Q: What does ML-HSE06 with spin-orbit coupling where it matters, over all directions give for gallium iron nitride (Ga2FeN3) (Ama2, no. 40) (carriers: electrons)?
A: The me* is 2.69 m_e.

Task: estimate the ML-r2SCAN+rVV10 result for bcc Ta(111) on cubic Ni3Ge(100) (remark: this method failed a lab check).
Answer: work of separation W_sep 5.44 J/m2